These calculated values have been blurred a little, so none is exact.

With the approximate HSE06 functional, the top of the highest hop in which the guest moves for vacancy-assisted diffusion of substitutional Cl on Se sites in zinc selenide (F-43m, zinc-blende, +3 charge state) (remark: The guest and the vacancy have formal charges of one sign, so they may repel, and be kept together only by the definition) works out to 1.06 eV.
For the segregation energy (from the interior of Si) of C_Ge or C_Si at the interface between Si and the Si0.75Ge0.25(001) substrate (0.41×10¹⁴ per cm²) (remark: the alloy is an ordered stand-in), approximate r2SCAN yields 0.0 eV.
For PdCu/GaAs(100) (remark: this method failed its lab check), the hole barrier expected from approximate r2SCAN with HSE06 band edges is 0.51 eV.
Q: What is the approximate r2SCAN+rVV10 with HSE06 band edges electron barrier for monolayer MoTe2 on Td-WTe2 (remark: this method failed a lab check: a barrier's change between two contacts, against spectra)? A: about 1.1 eV.
System: a pair made of Al on the Hf site and interstitial Cu in monoclinic hafnium oxide; functional: approximate HSE06; binding energy (positive if they attract) (between neutral defects): about 5.14 eV.
System: a pair made of B on the Ga site and a native Ga interstitial in wurtzite gallium nitride (remark: B_Ga–Ga_i(+3) has rearranged away from the named sites); functional: approximate HSE06; metastable transition level below conduction band (+3/+2): about 0.83 eV.
The predicted binding energy (positive if they attract) (between neutral defects) for a pair made of Li on the Zn site and Sn on the Ga site in IGZO (P2/m, an ordered alloy), using approximate HSE06, is about 3.2 eV.
Within the approximate r2SCAN approximation, the lowest energy found relative to the nearest pair (charge +1, 3.74 Å apart) for a pair made of In on the Ga site and S on the N site in wurtzite gallium nitride (P63mc) takes the value about -0.23 eV.
The approximate r2SCAN prediction for the segregation energy (from the interior of AlAs) of the B-on-Al or B-on-Ga substitutional defect at the interface of AlAs on (001) GaAs (1.56×10¹⁴ per cm²) is -0.2 eV.
Modelling the Rh Σ19(331) GB with interstitial S at site 1 with approximate r2SCAN (Ansatz, on a learned potential's structure, grain ang: 18, mesh ang: 32, relaxed ang: 12), one finds that the segregation energy per defect is -1.4 eV.
Approximate r2SCAN+rVV10 with HSE06 band edges | a GaS/SnSe heterobilayer (remark: this method failed a lab check: barrier for holes) | hole barrier from the lower sheet into the upper | 2.36 eV
The entry for a pair made of C on the O site and Cl on the O site in β-gallium oxide (C2/m) records the approximate HSE06 binding energy (positive if they attract) (between neutral defects) as 0.03 eV.
For Sb substituting for Si in atomic layer 1 (site 1, coordinated by 1 Ti, 3 Ge and 1 Si) in sample 21 of an amorphous Ti0.50(Si,Ge)0.50 contact on Si0.5Ge0.5, the approximate r2SCAN (VASP, relaxed, spin orbit: False) segregation energy from the bulk is about -0.9 eV.
Going by approximate r2SCAN, the activation energy of diffusion for vacancy-assisted diffusion of substitutional Ti on Mo sites in molybdenum (Im-3m, bcc) should be about 4.43 eV.
We report the approximate r2SCAN solute-vacancy binding energy (positive if they attract) for vacancy-assisted diffusion of substitutional Sn on Ta sites in tantalum (Im-3m, bcc) as about 0.39 eV.
The table lists the approximate r2SCAN+rVV10 with HSE06 band edges electron barrier from the lower sheet into the upper for an InSe/BiITe heterobilayer as about 0.7 eV.
Next is a pair made of Ca on the Hf site and La on the Hf site in monoclinic hafnium oxide (P21/c) (remark: the host may rearrange around Ca_Hf–La_Hf(0); the host may rearrange around Ca_Hf(0)), where approximate HSE06 puts the binding energy (positive if they attract) (between neutral defects) at 0.72 eV.
In approximate PBE0, the transition level above valence band (+2/0) associated with a pair made of Mg on the Zn site and an O vacancy in IGZO (P2/m, an ordered alloy) is about 2.87 eV.
